Estimated by a model fitted to DFT

When the In-N pair (In_Al–N_O) in theta-Al₂O₃ (#12) is calculated with estimated HSE (remark: shallow levels aren't counted), the (3+/2+) defect level above the top of the valence band is 0.35 eV.